ML-r²SCAN+rVV10, quasi-harmonic to first order gives LiAlTeSe [Cc] a mean linear thermal expansion at 300 K by r2SCAN of 10 10⁻⁶/K.
an ML model of the study of adsorption in HSE06+D4 (starting from r²SCAN's structures) gives a La<sub>6</sub>Bi<sub>2</sub>Te<sub>3</sub>S(100) slab [C2/m] an adsorption energy of H by HSE06+D4 of -0.3 eV.
ML-DFT (r2SCAN) gives the (101) facet of gallium aluminum carbide Ga<sub>2</sub>AlC<sub>2</sub> [Cmmm] a surface energy of 0.9 J/m2.
ML-DFT (r2SCAN) gives Sr<sub>4</sub>LaSbTe<sub>2</sub>Se<sub>2</sub> [R3m] an electronic permittivity of 6.7.
ML-r²SCAN+rVV10 with HSE06 band edges gives a R-3m Ba<sub>2</sub>NF(10-14)/P-62m SrP(10-10) stack a valence offset (film less substrate) of -0.7 eV.
ML-DFT (r2SCAN) predicts that a dilute Hf solute in W [Pm-3n] has a heat of solution from its element of 0.2 eV.
ML-DFT (r2SCAN) predicts that cadmium aluminum sulfide (CdAl<sub>2</sub>S<sub>4</sub>) [I-4] has a mean linear thermal expansion at 300 K of 7 ppm/K.
ML-DFT (r2SCAN) predicts that the cesium beryllium hydride Cs<sub>2</sub>BeH<sub>4</sub> [I4/mmm] has an electronic permittivity of 2.8.
ML-r²SCAN+U+rVV10 gives CoHF3 [P-1] a hole mass of 22 m_e.
ML-r²SCAN+rVV10 predicts that the (001) surface of K4TlVMo2O12 [P-1] has a surface energy of 0.4 J/m2.
ML-r²SCAN+rVV10 gives 51.9TiO<sub>2</sub>·29.2CaO·8.1B<sub>2</sub>O<sub>3</sub>·10.8SiO<sub>2</sub> glass (remark: a learned potential made the glass) a formation energy of -3.2 eV/atom.
ML-r²SCAN+rVV10 predicts that P-3m1 PdTe2(0001) on Fm-3m Au(111) (remark: this method failed a lab check) has a work of separation of 1.3 J/m².